Estimated by a model fitted to DFT

ML-estimated HSE06 run on zinc-blende GaAs [F-43m], Sc on Ga's site next to Ta on Ga's site finished: pair binding energy at total charge +2 = 0.04 eV
estimated HSE06 run on 4H-SiC, Cu at an interstitial site adjacent to the C interstitial finished: stabilization energy of the pair in C_i(+1) + Cu_i(+1) → C_i–Cu_i(+2) = 0.15 eV
surrogate HSE run on diamond cubic Si [Fd-3m], interstitial Si next to interstitial vanadium (V, which isn't a vacancy) finished: binding energy (positive if they attract) (Si_i(-1) + vanadium_i(0) → Si_i–vanadium_i(-1)) = 2.45 eV
ML-estimated HSE06 run on alpha-Al2O3, Sn_Al substitution beside substitutional Sn on the Al sublattice finished: reaction energy gain for Sn_Al(+1) + Sn_Al(+1) → Sn_Al–Sn_Al(+2) = -0.47 eV
ML-predicted HSE run on wurtzite ZnO [P63mc], Si on Zn's site next to interstitial vanadium (V, which isn't a vacancy) finished: binding energy E_b for neutral defects (energy cost of separating the pair) = -0.36 eV
ML-predicted HSE06 run on hexagonal La2O3, In_La-V_La complex finished: pair binding energy at total charge -3 = 0.21 eV
surrogate HSE06 run on wurtzite GaN [P63mc], O_i defect directly beside a vacant N site finished: pair binding energy (v_N(+2) + O_i(0) → v_N–O_i(+2)) = 1.69 eV
ML-HSE06 run on beta-Si3N4, nearest-neighbor pair of antimony in place of one silicon atom and indium in place of one silicon atom finished: association energy for In_Si(-1) + Sb_Si(-1) → In_Si–Sb_Si(-2) = -0.35 eV
ML-HSE06 run on HfZrO4 [Pc], interstitial Cr atom as a nearest neighbour of Ga occupying one Hf site, an ordered alloy finished: stabilization energy of the pair in Ga_Hf(-3) + Cr_i(-1) → Ga_Hf–Cr_i(-4) = 0.33 eV
ML-predicted HSE06 run on ceria (CeO2), nearest-neighbour configuration of Ta substituting for Ce and As occupying one O site finished: association energy for As_O(+5) + Ta_Ce(+1) → As_O–Ta_Ce(+6) = 0.43 eV
ML-estimated HSE06 run on monoclinic HfO2, nearest-neighbor pair of an O interstitial and Mg at a Hf site finished: binding energy evaluated at the conduction band's bottom = -0.52 eV
estimated HSE06 run on Ge-I, Ni at an interstitial site paired with substitutional Zn on the Ge site at nearest-neighbour distance finished: fixed-charge binding energy (q = -1) = 0.69 eV
estimated HSE06 run on monoclinic ZrO2, In_Zr-Zn_Zr complex finished: binding energy of the complex formed via In_Zr(0) + Zn_Zr(0) → In_Zr–Zn_Zr(0) = 0.99 eV
ML-HSE06 run on rutile SnO2 [P42/mnm], Be substituting for Sn adjacent to Cl at an interstitial site finished: binding energy (positive if they attract) (Be_Sn(-1) + Cl_i(+1) → Be_Sn–Cl_i(0)) = 2.12 eV
estimated HSE06 run on SiGe, ordered as zinc blende (the real alloy is random), Cr at a site normally held by Ge in the first coordination shell of substitutional Sn on the Ge site finished: association energy for Cr_Ge(+2) + Sn_Ge(0) → Cr_Ge–Sn_Ge(+2) = 0.02 eV
ML-predicted HSE06 run on c-In2O3, Na on In's site next to interstitial K finished: binding energy of the -1 complex = 1.24 eV
ML-estimated HSE06 run on h-BN, single Na interstitial with S at a site normally held by N as its nearest neighbour finished: neutral-state association energy = 2 eV
ML-predicted HSE06 run on α-quartz SiO2, F on O's site next to interstitial O finished: binding energy (positive if they attract) (F_O(+1) + O_i(-2) → F_O–O_i(-1)) = 5.5 eV
ML-HSE06 run on β-Ga2O3, one Mo atom in place of a host Ga atom with one C atom in place of a host Ga atom as its nearest neighbour finished: binding energy of the +2 complex = 0.19 eV
ML-HSE06 run on wurtzite AlN [P63mc], Sc on Al's site next to W on Al's site finished: binding energy for E_F pinned at the valence band's top = -0.04 eV
estimated HSE06 run on tetragonal SnO, first-neighbour pair formed by an interstitial N atom and an extra Fe atom between lattice sites finished: binding energy (Fermi level at the conduction band's bottom) = 1.36 eV
ML-HSE06 run on tetragonal SrTiO3 [I4/mcm], nearest-neighbor pair of Sc in place of one Sr atom and a Br atom occupying an O site finished: binding energy (positive if they attract) (Fermi level at the host's own trapped hole's level) = 0.34 eV
ML-estimated HSE06 run on rutile GeO2 [P42/mnm], I_O substitutional defect immediately neighbouring a single Zn atom replacing Ge finished: binding energy (positive if they attract) (I_O(+2) + Zn_Ge(0) → I_O–Zn_Ge(+2)) = 2.51 eV
estimated HSE06 run on zinc-blende InP, one Lu atom in place of a host In atom paired with the K interstitial at nearest-neighbour distance finished: Fermi-level-dependent binding energy at the valence band's top = 0.06 eV